Estimates from a network trained on simulations for possibly hypothetical materials (not first-principles results)

IrTeSe2 (001) surface (P1) by ML-DFT (r2SCAN) => vacuum work function 5.00 eV
alpha-Zr5Si4 (001) surface by ML-r2SCAN+rVV10 => vacuum work function 3.78 eV
La3Pd (110) surface (Pm-3m) by ML-DFT (r2SCAN) => vacuum work function 2.73 eV
Fe5Bi12P4Ir9O46 (114) surface (I4/mmm) by ML-DFT (PBEsol) => vacuum work function 4.96 eV
Fe4CrIr3 (116) surface (I4/mmm) by ML-DFT (r2SCAN) => vacuum work function 4.71 eV
Sc4ReAgC2O4 (R-3m), (10-11) surface by ML-DFT (r2SCAN) => vacuum work function 3.46 eV
Mg5ZnSb3 (10-11) surface (P6_3/mcm) by ML-DFT (r2SCAN) => vacuum work function 3.83 eV
Ti4Fe2O (Fd-3m), (100) surface by ML-DFT (r2SCAN) => vacuum work function 3.54 eV
PdNb3Hg4 (201) surface (P4/mmm) by ML-DFT (PBEsol) => vacuum work function 4.37 eV
Fe3SiPdPt3 (0001) surface (R3m) by ML-DFT (r2SCAN) => vacuum work function 4.67 eV
Sc5F4Se (I4/m), (121) surface by ML-r2SCAN+rVV10 => vacuum work function 3.10 eV
LuPu5Hf10Zr2N18 (P63/mmc), (10-10) surface by ML-DFT (r2SCAN) => vacuum work function 3.06 eV